Predictions of a model fitted to DFT for possibly hypothetical materials.

When cubic Ag4 Ca1 Pd4 Y2 Zn5 (space group Fm3̄, No. 202) is calculated with ML-r²SCAN, the ν is 0.370.
We ran ML-r²SCAN on hexagonal Au12 Ba1 Mn2 Pd2 Zn3 (space group P6̄m2, No. 187) and found that its ν is 0.394.
When orthorhombic Sr2 Te3 Zn1 (space group Pnma, No. 62) is calculated with ML-r²SCAN+rVV10, the ν is 0.265.
When tetragonal As8 Hf1 Sc4 Zr3 (space group I4₁/amd, No. 141) is calculated with ML-r²SCAN+rVV10, the ν is 0.243.
When hexagonal As3 Sb2 Sm2 Y3 (space group P6̄, No. 174) is calculated with ML-r²SCAN, the ν is 0.240.
When orthorhombic Ga2 Ir1 Pd2 (space group Cmmm, No. 65) is calculated with ML-r²SCAN, the ν is 0.345.
We ran ML-r²SCAN on orthorhombic Mg2 Ru1 Y3 (space group Cmmm, No. 65) and found that its ν is 0.286.
We ran ML-r²SCAN on Cd2V2O7 (space group C2/c) and found that its ν is 0.340.
We ran ML-r²SCAN on orthorhombic Co1 Cr12 Ni12 Pd3 (space group P2₁2₁2, No. 18) and found that its ν is 0.262.
When tetragonal Al1 Rh2 V1 (space group P4/mmm, No. 123) is calculated with ML-r²SCAN, the ν is 0.281.
When KAl3Cd6Ag2S12 (space group Ibca) is calculated with ML-r²SCAN, the ν is 0.333.
We ran ML-r²SCAN on Ca3La3Pd4 (space group Amm2) and found that its ν is 0.357.
When Zn2Pt3Bi2 (space group C2/m) is calculated with ML-r²SCAN, the ν is 0.391.
We ran ML-r²SCAN on monoclinic Ge2 Sc6 Se3 Si1 (space group C2/m, No. 12) and found that its ν is 0.239.
We ran ML-r²SCAN on BaCaHg8RuPb (space group P21) and found that its ν is 0.368.
When tetragonal C1 Ca1 Ni3 (space group I4mm, No. 107) is calculated with ML-r²SCAN, the ν is 0.331.